ML-r2SCAN+rVV10 gives monoclinic BaO (401̄) (C2, monoclinic) a valence band maximum below the vacuum level of 2.87 eV.

ML-r2SCAN+rVV10 gives trigonal Ca₄Hg₂Sb₂Se₃ (101̄2) (P3̄m1, trigonal) a valence band maximum below the vacuum level of 3.91 eV.

ML-r2SCAN+rVV10 gives rhombohedral Mg₅OS₄ (112̄0) (R3m, rhombohedral) a valence band maximum below the vacuum level of 5.91 eV.

ML-r2SCAN+rVV10 gives monoclinic Nb₃Ni₅Sb₅ (210) (C2, monoclinic) a valence band maximum below the vacuum level of 4.56 eV.

ML-r2SCAN gives the (100) surface of Ba3VBS7 (Pnma) a valence band maximum below the vacuum level of 5.07 eV.

ML-r2SCAN+rVV10 predicts that monoclinic ordered Mg₀.₅Zn₀.₅S₂ (101̄) (P2₁/c, monoclinic) has a valence band maximum below the vacuum level of 5.54 eV.

ML-r2SCAN+rVV10 gives tetragonal ordered InSb₀.₅As₀.₅ (100) (P4₁2₁2, tetragonal) a valence band maximum below the vacuum level of 4.98 eV.

ML-r2SCAN gives the (231) surface of GaIn2P3 (I4/m) a valence band maximum below the vacuum level of 5.43 eV.

ML-r2SCAN gives orthorhombic Ac₆O₁₂Te (010) (Pnnm, orthorhombic) a valence band maximum below the vacuum level of 4.21 eV.

ML-r2SCAN gives monoclinic Cr₄GeO₈ (101̄) (C2/m, monoclinic) a valence band maximum below the vacuum level of 5.46 eV.

ML-r2SCAN predicts that triclinic C₂Ca₃Cd₃O₁₀ (101̄) (P1̄, triclinic) has a valence band maximum below the vacuum level of 5.35 eV.

ML-r2SCAN gives the (010) surface of SiSe2 (Ibam) a valence band maximum below the vacuum level of 6.01 eV.

ML-r2SCAN+rVV10 gives rhombohedral Cs₃Cu₃O₂ (0001) (R3̄m, rhombohedral) a valence band maximum below the vacuum level of 1.93 eV.

ML-r2SCAN+rVV10 predicts that monoclinic AuBiS₂ (221̄) (Cm, monoclinic) has a valence band maximum below the vacuum level of 5.34 eV.

ML-r2SCAN predicts that tetragonal CMnN₂ (110) (I4̄2d, tetragonal) has a valence band maximum below the vacuum level of 5.08 eV.

ML-r2SCAN+rVV10 gives zinc-blende CaS (110) a valence band maximum below the vacuum level of 5.33 eV.